Estimates, from a fitted model

# ML-estimated band gap E_g [eV]
AgGa0.95Al0.05GeSe4, 2.0
NaCr4RhO14 [I4], 1.2
Ni0.2Co0.8O, 3.0
ordered TlTe0.5Se1.5, 1.1
Al1.97Ga0.03Te2Se, 2.2
NaSc0.95Nd0.05O2, 5.9
monoclinic Ca2H2O9Ti4 [C2/m], 1.1
As2GeK2S6, 2.1
cubic Cs2AgBi0.7Sb0.3Br6 [Fm-3m], 2.1
Pb0.9Sr0.1S, 0.9
K5Te0.75Se2.25, 1.7
BaMg0.15Cu0.85TeF, 2.3
tetragonal Ba3Nb4.75V0.25O15 [P4/mbm], 3.1
K3RbFeBr6, 2.9
EuHgSe4Si, 2.2
AgEu7F3H12, 1.8
TlTb0.97Yb0.03Se2, 1.4
AlCl0.06F2.94, 11.1
F4Se, 5.9
Sb0.97Bi0.03CrS3, 0.9
Ba3IrO9Ru2, 0.19
Na0.75Cu0.25S, 1.6
monoclinic Co1.2Ga0.8O3 [C2/m], 2.1
InCuSbSe2.24S0.76, 1.1
PbS0.93Se0.07, 0.46
spinel Dy2MgS4, 3.1
C20H6F12N2S0.8Te1.2, 2.2
AsF8RuTl, 2.4
Cu1.38Ni0.62O, 1.7
Fe7.1Ni1.9S8, 0.53
CaAg2S1.6Te0.4, 1.8
Ba2Cu2HfS5, 1.6